1L bismuth oxybromide/vanadium diselenide | ML-r2SCAN+rVV10 | rigid work of separation 0.24 J m⁻²
1L bismuth selenide/silver(100) | ML-r2SCAN+rVV10 | rigid work of separation 0.83 J m⁻²
monolayer HfSe2 on TaN(110) | ML-r2SCAN+rVV10 | rigid work of separation 1.58 J m⁻²
1L tin monosulfide/nickel disilicide (110) | ML-r2SCAN+rVV10 | rigid work of separation 0.62 J m⁻²
1L hafnium disulfide/iridium oxide (110) | ML-r2SCAN+rVV10 | rigid work of separation 0.35 J m⁻²
1L gallium telluride/cadmium(101̄0) | ML-r2SCAN+rVV10 | rigid work of separation 0.32 J m⁻²
1L zirconium disulfide/bismuth(0001) | ML-r2SCAN+rVV10 | rigid work of separation 0.35 J m⁻²
monolayer PtSe2 on Au(100) | ML-r2SCAN+rVV10 | rigid work of separation 0.90 J m⁻²